compound, symmetry, case, method, ionization energy [eV]
tetragonal AgGaTe2 (silver gallium ditelluride), No. 122, "(001) surface plane, from the bulk band edges", ML-r²SCAN+rVV10, 5.0
MnAlCOCl4, P-1, "(010) surface, from the bulk band edges", ML-HSE06 hybrid DFT, 8.1
monoclinic SiNF2(40-1), No. 12, from the bulk band edges, ML-r²SCAN+U+rVV10, 8.5
monoclinic K3Fe5(PO4)6(10-1), No. 15, from the bulk band edges, ML-r²SCAN+U, 6.9
KAs4O6(N3), P6/mmm, "(10-10) surface, from the bulk band edges", ML-HSE06 hybrid DFT, 5.5
rhombohedral TiTaN3(0001), No. 148, from the bulk band edges, ML-r2SCAN meta-GGA, 6.7
orthorhombic Mg3AlP3(201), No. 64, from the bulk band edges, ML-HSE06 hybrid DFT, 4.9
monoclinic Tl2Ti5O11(100), No. 12, from the bulk band edges, ML-HSE06 hybrid DFT, 6.4